Estimates for ideal, clean interfaces

According to surrogate r²SCAN+rVV10, TiH2(112) on top of NiS(11-20) has a work of separation per unit area of 1.93 J/m2.